Learned estimates of DFT results for possibly hypothetical materials (not calculations)

Calculations on monolayer GaSe/NbSe2 with ML-r2SCAN+rVV10 with HSE06 band edges (remark: this method failed a lab check) yield a Schottky barrier height for electrons of 2.16 eV.
With ML-r2SCAN+rVV10 with HSE06 band edges, we obtain for monolayer WSe2 on Sb(01-12) (remark: this method failed a lab check) a Schottky barrier height for electrons of 0.75 eV.